## ScPO4·2H2O (space group P21/c)
ML-r2SCAN results
remark: without LO-TO splitting
ω_max(Γ): 3682 1/cm

## ZrPtGe (space group Pnma), (100) surface
ML-r2SCAN results
surface energy σ: 2.18 J/m²